Learned estimates of DFT results for real and hypothetical materials (not first-principles results)

Within ML-r²SCAN+rVV10, TaN(11$\bar{2}$0) [P$\bar{6}$m2]/cubic GaN(110) is found to have an interface dipole of 0.4 eV.

P-3m1 SnS2(0001) on Fd-3m C(111), fit 4 was studied in ML-r²SCAN+rVV10, where its interface dipole equals 0.6 eV.

Within ML-r²SCAN+rVV10, Ag(111)/Ca$_4$Al$_6$O$_{13}$(100) is found to have an interface dipole of 1.5 eV.

Within ML-r²SCAN+rVV10, P63/mmc CuScO2(10-10) on Fm-3m Rb2O(100), fit 2 is found to have an interface dipole of 1.4 eV.

Y$_5$Ge$_3$(0001)/GdNbO$_4$(22$\bar{1}$) was studied in ML-r²SCAN+rVV10, where its interface dipole equals -1.1 eV.

YPt$_2$(110)/Ba$_2$MgWO$_6$(100) was studied in ML-r²SCAN+rVV10, where its interface dipole equals 0.6 eV.

Within ML-r²SCAN+rVV10, Cmcm NbB(010) on P-3m1 MgBr2(0001) is found to have an interface dipole of 1.1 eV.

Within ML-r²SCAN+rVV10, trigonal La$_2$O$_3$(0001)/BaS$_3$(101) is found to have an interface dipole of 0.0 eV.

ZrC(100)/Si(111) was studied in ML-r²SCAN+rVV10, where its interface dipole equals -0.6 eV.

Within ML-r²SCAN+rVV10, Ir(111)/MoSe$_2$(0001), lattice match 2 is found to have an interface dipole of 0.9 eV.

Within ML-r²SCAN+rVV10, NiSb(0001)/LiBr(100) is found to have an interface dipole of 1.0 eV.

Within ML-r²SCAN+rVV10, HfRu(100)/rhombohedral MoS$_2$(0001) is found to have an interface dipole of -0.8 eV.

Within ML-r²SCAN+rVV10, Te(10$\bar{1}$0)/InGaP$_2$(112) [zincblende (110)] is found to have an interface dipole of -0.3 eV.

SrTiO$_3$(110)/t-ZrO$_2$(100) was studied in ML-r²SCAN+rVV10, where its interface dipole equals 0.3 eV.

Within ML-r²SCAN+rVV10, SiGe(110)/NaF(100) is found to have an interface dipole of 1.3 eV.

Within ML-r²SCAN+rVV10, P-6m2 MoP(0001) on C2/m Y2Si2O7(110) is found to have an interface dipole of 1.3 eV.

Ni$_2$Si(100)/CaZnO$_2$(100) [Pnma] was studied in ML-r²SCAN+rVV10, where its interface dipole equals 0.9 eV.

Imm2 Cu2GeTe3(010) on F-43m BeTe(110) was studied in ML-r²SCAN+rVV10, where its interface dipole equals 0.0 eV.

I4/mcm Hf2Si(211) on I4/mmm Sr4As2O(101) was studied in ML-r²SCAN+rVV10, where its interface dipole equals 2.9 eV.

Within ML-r²SCAN+rVV10, Gd$_2$O$_3$(110)/CaHI(001) is found to have an interface dipole of 0.0 eV.

Within ML-r²SCAN+rVV10, Pnnm RuSb2(101) on P63/mmc WSe2(0001) is found to have an interface dipole of 0.2 eV.

NaBr(100)/TaON(100) was studied in ML-r²SCAN+rVV10, where its interface dipole equals -1.1 eV.

Within ML-r²SCAN+rVV10, P2/c ScTaO4(010) on Pmc21 AlGaN2(010) [wurtzite (10-10)] is found to have an interface dipole of -0.4 eV.

ε-GaSe(0001)/SrH$_2$(100) was studied in ML-r²SCAN+rVV10, where its interface dipole equals -0.2 eV.

Within ML-r²SCAN+rVV10, LaS(100)/NbFeSb(110) is found to have an interface dipole of -2.1 eV.

TbNiSb(100)/Tb$_2$O$_2$Te(101) was studied in ML-r²SCAN+rVV10, where its interface dipole equals 1.8 eV.

Within ML-r²SCAN+rVV10, KLaO$_2$(10$\bar{1}$1)/MgTa$_2$O$_6$(100) is found to have an interface dipole of -2.5 eV.

Within ML-r²SCAN+rVV10, PrOI(001)/CaGeN$_2$(001) is found to have an interface dipole of -0.1 eV.

La$_2$SiO$_5$(010)/GeAsSe(001) was studied in ML-r²SCAN+rVV10, where its interface dipole equals 0.0 eV.

F-43m AlSb(110) on F-43m GaAs(111)B, fit 2 was studied in ML-r²SCAN+rVV10, where its interface dipole equals -0.4 eV.

Within ML-r²SCAN+rVV10, Immm Li2PdO2(001) on F-43m ScAuSn(110) is found to have an interface dipole of -1.4 eV.

Co$_2$MnSn(111)/hexagonal BN(0001), lattice match 2 was studied in ML-r²SCAN+rVV10, where its interface dipole equals 1.1 eV.